Estimated by a model fitted to DFT

{"compound": "HfO2", "space_group": "Pca21", "system": "K on Hf's site next to a vacancy of O", "method": "surrogate HSE06 hybrid DFT", "remark": "shallow levels aren't counted", "(2−/3−) level relative to the valence band maximum [eV]": 5.16}
{"compound": "4H-SiC", "system": "F substituting for C next to interstitial Mn", "method": "estimated HSE06 hybrid DFT", "pair binding energy (> 0 is attractive) for Fermi energy at mid-gap [eV]": 1.26}